# Output of a DFT surrogate for real and hypothetical materials (not first-principles results)

Formula & Symmetry & Functional & Remark & Result \\
\hline
F₇O₁₀V₂Zn₄ & Cm & ML-r2SCAN+U+rVV10 & - & width of the magnon spectrum 12.4 meV \\
LiTl2O5 & Cmc21 & ML-r2SCAN+U and HSE06 & - & total IR intensity 3473 km/mol \\
Fe₁₀TmZr₂ & P4/nmm & ML-r2SCAN meta-GGA & - & Drude plasma energy (maximum over directions) 3.39 eV \\
SrCu(CO3)F2 & Pbcm & ML-r2SCAN meta-GGA & - & Ranganathan–Ostoja-Starzewski anisotropy index 0.68 \\
Tb2Pd2O7 & Fd-3m & ML-HSE06 hybrid DFT & 4f levels left out & predicted minimum direct band gap 2.91 eV \\
CsNbS₅Si & P1̄ & ML-r2SCAN+rVV10 & - & hole DOS mass m_dh 3.71 m_e \\
CsTlK2OCl2 & I4mm & ML-r2SCAN+rVV10 & - & atomization energy per atom 3.19 eV atom⁻¹ \\
Bi7Ru16VO48 & P-31m & ML-r2SCAN meta-GGA & - & FM stabilisation energy against the most favourable competing order -72 meV per magnetic atom \\